Neural-network predictions (not calculations):

[ML-DFT (r2SCAN)] rhombohedral W₂Cu₃CoAl₁₂ (R3̄m): real part of the relative permittivity at 633 nm = 6.7
[ML-DFT (r2SCAN)] Fe4Co3Pt4Au2 (Cmcm): real part of the relative permittivity at 633 nm = -6.7
[ML-DFT (r2SCAN)] monoclinic Al₃NiY₃ (C2/m): real part of the relative permittivity at 633 nm = -2.6
[ML-DFT (r2SCAN)] tetragonal Sn₃Cu₄ (I4/mmm): real part of the relative permittivity at 633 nm = -21.7
[ML-DFT (r2SCAN)] hexagonal Ga₄Ag₆Ba (P6̄): real part of the relative permittivity at 633 nm = -14.9
[ML-DFT (r2SCAN)] monoclinic CoBa₃C₄ (C2/m): real part of the relative permittivity at 633 nm = 4.7
[ML-DFT (r2SCAN)] tetragonal Pd₂FeMg (P4/mmm): real part of the relative permittivity at 633 nm = -7.1
[ML-DFT (r2SCAN)] orthorhombic Zr₂BC (Cmcm): real part of the relative permittivity at 633 nm = 6.9